Surrogate-model predictions for possibly hypothetical materials:

compound & symmetry & method & magnetic moment [Bohr magnetons per atom] \\
\hline
GdFeMoO6 & P1 & ML-r2SCAN & 0.000 \\
Li3S4 & P4/m & ML-r2SCAN & 0.000 \\
Mg6Ga15Pd7Rh3Au2 & P1 & ML-r2SCAN & 0.000 \\
CsGe2SnP3 & C2/m & ML-r²SCAN+rVV10 & 0.000 \\